Surrogate-model predictions

Crystal & Space group & System & Functional & Binding energy (Fermi level at the host's own trapped hole's level) [eV] \\
\hline
bixbyite In2O3 & Ia-3 & substitutional Ti on the In sublattice beside Ca at an In site & estimated HSE06 & 0.09 \\